Rough figures, taken from calculations and perturbed at random

| crystal | symmetry | case | method | remark | result |
|---|---|---|---|---|---|
| zircon, ZrSiO4 | - | F substituting O and migrating via a O vacancy in charge state +3 | approximate r2SCAN | The r2SCAN search in 324 sites also met a path whose top is at only about 2.3 eV | migration barrier (in all three dimensions) 3.09 eV |
| Hf0.5Zr0.5O2 in hafnia's polar orthorhombic form, with Hf and Zr in alternate (001) planes | - | one Y atom in place of a host Hf atom with the Al_Hf substitutional defect as its nearest neighbour | approximate HSE06 | - | energy lowering upon pairing, Al_Hf(-1) + Y_Hf(-1) → Al_Hf–Y_Hf(-2) 0.08 eV |
| Cu2O | Pn-3m | interstitial Ti diffusion, cuprite, charge +2 | approximate r2SCAN | At the lowest form or the saddle a carrier is only weakly bound, and spreads over much of the supercell; The lowest form's or the saddle's largest moves, in the smaller cell and then in HSE06, add up to over 0.8 Å, so HSE06's value is less sure; At the highest saddle the closed shell isn't the lowest electronic state | migration enthalpy (in all three dimensions) 1.17 eV |
| bixbyite Y2O3 | - | nearest-neighbour configuration of substitutional Hf on the Y site and interstitial O | approximate HSE06 | - | +1/-1 ionization level above the VBM 1.78 eV |
| Si2N2O | - | interstitial P atoms in the -1 charge state, orthorhombic | approximate r2SCAN | - | kinetic barrier to long-range diffusion (along [0 0 1]) 1.71 eV |
| rhombohedral LaAlO3 | - | complex of nitrogen replacing an oxygen atom and a vacancy on the oxygen site | approximate HSE06 | - | CBM-referenced depth of ε(+2/+1) 2.97 eV |
| cubic CaF2 | - | V_F vacancy next to a H_i interstitial | approximate HSE06 | the atom fills the vacancy; at or just beyond a band edge in HSE06 | ε(0/-2) referenced to the valence band edge 9.13 eV |
| theta-Al2O3 | C2/m | F_O-Mg_Al complex | approximate HSE06 | - | association energy for F_O(-1) + Mg_Al(-1) → F_O–Mg_Al(-2) 0.49 eV |
| bcc W | - | Al_W–V_W complex | approximate r2SCAN | - | kinetic barrier to long-range diffusion (in all three dimensions) 2.64 eV |
| rutile SnO2 | - | Zn-on-Sn substitution in the first coordination shell of In on the Sn sublattice | approximate HSE06 | - | position of the -2/-3 level above the VBM 1.92 eV |
| zinc-blende InP | - | Se on P's site next to Se on P's site | approximate HSE06 | - | binding energy for all-neutral constituents -0.01 eV |
| 4H-SiC | - | Al on Si's site next to F on C's site | approximate HSE06 | - | complex binding energy for total charge +2 2.19 eV |
| AlN | P63mc | interstitial Ta diffusion, wurtzite, charge +2, unpaired electrons: 1 | approximate HSE06 | - | migration energy (within the (0 0 1) plane) 1.39 eV |
| monoclinic ZrO2 | - | oxygen vacancy | approximate HSE06 | - | thermodynamic charge transition level (+1/0) from the valence band 4.29 eV |
| hafnon, HfSiO4 | - | nearest-neighbor pair of an O vacancy and a vacancy on the O site | approximate HSE06 | - | +2/+1 thermodynamic level (from VBM) 3.03 eV |
| zinc-blende GaP | - | +1 state of Br in interstitial configuration | approximate HSE06 | - | migration barrier (in all three dimensions) 1.08 eV |